Rough figures, taken from calculations and perturbed at random

Formula & Space group & Case & Method & Result \\
\hline
α-quartz SiO2 & P3221 & C_Si-K_i pair & approximate HSE06 & association energy for C_Si(0) + K_i(0) → C_Si–K_i(0) 2.64 eV \\
bixbyite In2O3 & Ia-3 & Mo substituting for In next to substitutional Zn on the In sublattice & approximate HSE06 & binding energy, neutral complex from neutral partners 3.01 eV \\